Predictions of a model fitted to DFT for real and hypothetical materials.

Compound  Space group  Method  E_form [eV per atom]
W8Ni4Mn  Imm2, #44  ML-DFT (r2SCAN)  0.0